Machine-learning estimates, not calculations

ML-estimated r2SCAN+rVV10 predicts that Pnma SrNbO3(010) on Pm-3m Ti3InN(100) has a work of separation per unit area of 4.2 J/m2.
ML-estimated r2SCAN+rVV10 gives P42/mnm MgH2(100) on I41/a SrMoO4(101) a work of separation per unit area of 0.4 J/m2.
ML-estimated r2SCAN+rVV10 gives Pm-3m CuAu3(100) on P63/mmc Tc(10-10) a work of separation per unit area of 3.9 J/m2.
ML-estimated r2SCAN+rVV10 gives L10 NbIr (101)/orthorhombic PdGe (011) a work of separation per unit area of 2.9 J/m2.
ML-estimated r2SCAN+rVV10 gives tetragonal Hf2Si (101)/trigonal MgBe2N2 (0001) (remark: this method failed a lab check: work of separation) a work of separation per unit area of 1.5 J/m2.
ML-estimated r2SCAN+rVV10 predicts that antifluorite Ir2P (111)/AuCu3-type TmIn3 (100) has a work of separation per unit area of 3.1 J/m2.
ML-estimated r2SCAN+rVV10 gives half-Heusler NbFeSb (110)/β-TeO3 (11-20) a work of separation per unit area of 4.2 J/m2.
ML-estimated r2SCAN+rVV10 gives hexagonal Ti (10-10)/hexagonal YCu5 (11-21) a work of separation per unit area of 3.7 J/m2.
ML-estimated r2SCAN+rVV10 predicts that L12 VRh3 (100)/orthorhombic perovskite SrRuO3 (010) has a work of separation per unit area of 4.7 J/m2.
ML-estimated r2SCAN+rVV10 predicts that rutile IrO2 (100)/orthorhombic CrB (010) has a work of separation per unit area of 4.3 J/m2.
ML-estimated r2SCAN+rVV10 predicts that cubic LuRh2 (100)/orthorhombic Ru5Si3 (010) has a work of separation per unit area of 4.4 J/m2.
ML-estimated r2SCAN+rVV10 predicts that cubic YPt3 (100)/hexagonal Mg (0001) has a work of separation per unit area of 4.1 J/m2.
ML-estimated r2SCAN+rVV10 gives C2/m Ni3Sn4(100) on Cmcm NiB(010) a work of separation per unit area of 2.8 J/m2.
ML-estimated r2SCAN+rVV10 predicts that I4/mcm Nb5Ge3(110) on P-6m2 WC(10-10) has a work of separation per unit area of 4.5 J/m2.
ML-estimated r2SCAN+rVV10 gives hexagonal Cd (10-10)/monoclinic BiVO4 (110) (remark: this method failed a lab check: work of separation) a work of separation per unit area of 0.6 J/m2.
ML-estimated r2SCAN+rVV10 gives cubic V3Sn (100)/hexagonal CaIn2P2 (0001) (remark: this method failed a lab check: work of separation) a work of separation per unit area of 2.5 J/m2.
ML-estimated r2SCAN+rVV10 predicts that perovskite LaRhO3 (100)/orthorhombic Sn2S3 (101) has a work of separation per unit area of 0.9 J/m2.
ML-estimated r2SCAN+rVV10 predicts that β-TeO3 (0001)/orthorhombic BaBr2 (001) has a work of separation per unit area of 1.2 J/m2.
ML-estimated r2SCAN+rVV10 predicts that tetragonal Ba2Nb5O9 (001)/hexagonal Hf3Al3C5 (0001) has a work of separation per unit area of 2.1 J/m2.
ML-estimated r2SCAN+rVV10 predicts that rhombohedral HgIn (01-12)/cubic CoSi2 (111) has a work of separation per unit area of 1.6 J/m2.
ML-estimated r2SCAN+rVV10 predicts that face-centered cubic Ni (100)/orthorhombic PtSi (101) has a work of separation per unit area of 3.7 J/m2.
ML-estimated r2SCAN+rVV10 gives Fm-3m HfC(100) on Pnnm FeSe2(010) (remark: this method failed a lab check: work of separation) a work of separation per unit area of 0.8 J/m2.
ML-estimated r2SCAN+rVV10 predicts that B2 TiTc (110)/cubic Mg2Ge (110) (remark: this method failed a lab check: work of separation) has a work of separation per unit area of 3.1 J/m2.
ML-estimated r2SCAN+rVV10 predicts that zinc-blende ZnTe (110)/tetragonal MgF2 (110) has a work of separation per unit area of 0.2 J/m2.
ML-estimated r2SCAN+rVV10 predicts that zinc-blende ZnTe (110)/antiperovskite Na3OCl (100) has a work of separation per unit area of 0.5 J/m2.
ML-estimated r2SCAN+rVV10 gives cubic LiBr (100)/cubic LiI (100) a work of separation per unit area of 0.2 J/m2.
ML-estimated r2SCAN+rVV10 predicts that Pb (111) on top of Ta-terminated Ta2N (0001) (remark: this method has passed no lab check, and failed one on pairs that react) has an interface separation energy of 2.7 J/m2.
ML-estimated r2SCAN+rVV10 gives trigonal Ta2C (0001)/hexagonal PbI2 (0001) [4H polytype] (remark: this method failed a lab check: work of separation) a work of separation per unit area of 0.8 J/m2.
ML-estimated r2SCAN+rVV10 predicts that P4/nmm TaMoN(001) on Pbcn V2C(010) has a work of separation per unit area of 3 J/m2.
ML-estimated r2SCAN+rVV10 gives hexagonal ZnS (0001)A [4H polytype]/trigonal SnSe2 (0001) a work of separation per unit area of 0.2 J/m2.
ML-estimated r2SCAN+rVV10 predicts that K (110) on top of La2O3 (0001) (remark: this method failed a lab check: a work of adhesion's change between two substrates) has an interface separation energy of 0.4 J/m2.
ML-estimated r2SCAN+rVV10 gives trigonal HfSe2 (0001)/orthorhombic InVO4 (010) a work of separation per unit area of 0.2 J/m2.